Within ML-HSE06, FrK$_5$V$_2$H$_{10}$ in P4/ncc is found to have a predicted band gap of 3.0 eV.
Ba2Rh3O9 in I23 was studied in ML-HSE06, where its predicted band gap equals 0.1 eV.
Pt2Sc2O7 in Fd-3m was studied in ML-HSE06, where its predicted band gap equals 3.5 eV.
Within ML-HSE06, MnCrCu4AgS8 in Cmc21 is found to have a predicted band gap of 0.0 eV.
Within ML-HSE06, C6H3N3O2Se in P21/c is found to have a predicted band gap of 2.6 eV.
Within ML-HSE06, LuO$_2$(IO$_3$) in P2 is found to have a predicted band gap of 3.4 eV.
Within ML-HSE06, MoSi8As7S8 in P1 is found to have a predicted band gap of 1.3 eV.
Mg$_3$MnSe$_4$ in P2/c was studied in ML-DD-r²SCANH with spin-orbit coupling, where its predicted band gap equals 3.0 eV.